Estimates for ideal, clean interfaces

| compound | method | remark | result |
|---|---|---|---|
| Ti3AlN(110) (Pm-3m) with a HfRu(100) (Pm-3m) overlayer | ML-estimated r2SCAN+rVV10 | - | separation work 5.3 J m⁻² |
| Ti2C(111) (Fd-3m) with a VH2(111) (Fm-3m) overlayer | ML-estimated r2SCAN+rVV10 | - | separation work 4.5 J m⁻² |
| HoTe(100) (Fm-3m) with a CoGa(110) (Pm-3m) overlayer | ML-estimated r2SCAN+rVV10 | - | separation work 1.7 J m⁻² |
| Si-terminated Mo3Si(110) (A15 structure) with a CuAu(101) overlayer | ML-estimated r2SCAN+rVV10 | this method has passed no lab check, and failed one on pairs that react | ideal work of separation (W_sep) 2.9 J m⁻² |
| CdSe(10-10) (P63mc) with a Ge2Sb2Te5(0001) (P-3m1) overlayer | ML-estimated r2SCAN+rVV10 | - | separation work 0.3 J m⁻² |
| Nb5Se4(100) (I4/m) with a Cu(110) (Fm-3m) overlayer | ML-estimated r2SCAN+rVV10 | - | separation work 1 J m⁻² |
| CdCN2(01-12) (R-3m) with a Nb5Se4(110) (I4/m) overlayer | ML-estimated r2SCAN+rVV10 | this method failed a lab check: work of separation | separation work 0.9 J m⁻² |
| AcOBr(001) (P4/nmm) with an AgGaSe2(101) (I-42d) overlayer | ML-estimated r2SCAN+rVV10 | - | separation work 0.2 J m⁻² |
| HfSi2(010) (Cmcm) with a Nb3Al2C(100) (P4132) overlayer | ML-estimated r2SCAN+rVV10 | - | separation work 3.8 J m⁻² |
| TiAl(110) (P4/mmm) with a V3Si(110) (Pm-3n) overlayer | ML-estimated r2SCAN+rVV10 | - | separation work 3.8 J m⁻² |
| HfO2(100) (Pca21) with a TaO2(110) (P42/mnm) overlayer | ML-estimated r2SCAN+rVV10 | this method failed a lab check: work of separation | separation work 1.9 J m⁻² |
| WSe2(0001) (P63/mmc) with a Tc(0001) (P63/mmc) overlayer | ML-estimated r2SCAN+rVV10 | this method failed a lab check: work of separation | separation work 1.2 J m⁻² |
| HfB12(100) (Fm-3m) with a LuPd(100) (Pm-3m) overlayer | ML-estimated r2SCAN+rVV10 | - | separation work 4.3 J m⁻² |
| Ag(110) (Fm-3m) with an Al(100) (Fm-3m) overlayer | ML-estimated r2SCAN+rVV10 | - | separation work 2 J m⁻² |
| Fm-3m LaMg3(110) on Fd-3m NdPt2(110) | ML-estimated r2SCAN+rVV10 | - | separation work 3 J m⁻² |
| KF(100) (Fm-3m) with an Al2O3(11-23) (R-3c) overlayer | ML-estimated r2SCAN+rVV10 | - | separation work 1.1 J m⁻² |
| Pnma Ca2Si(001) on I41/a BaMoO4(112) | ML-estimated r2SCAN+rVV10 | - | separation work 1.1 J m⁻² |
| TaB2(10-12) (P6/mmm) with a V3Sb(100) (Pm-3n) overlayer | ML-estimated r2SCAN+rVV10 | - | separation work 4.2 J m⁻² |
| Nb(100) (Im-3m) with an YGe(010) (Cmcm) overlayer | ML-estimated r2SCAN+rVV10 | - | separation work 2.9 J m⁻² |
| Pm-3m FeRh(100) on I4/mcm Zr2Ni(211) | ML-estimated r2SCAN+rVV10 | - | separation work 4.1 J m⁻² |
| Pnma SrH2(100) on I-43d Bi4Ge3O12(100) | ML-estimated r2SCAN+rVV10 | - | separation work 1 J m⁻² |
| Fm-3m Au(110) on P4/mmm MnIr(110) | ML-estimated r2SCAN+rVV10 | - | separation work 3.3 J m⁻² |
| P6222 NbSi2(0001) on P63/mmc Ru(10-10) | ML-estimated r2SCAN+rVV10 | - | separation work 5.5 J m⁻² |
| P63/mmc Ru(0001) on C2/m TaSb2(10-1) | ML-estimated r2SCAN+rVV10 | - | separation work 2.6 J m⁻² |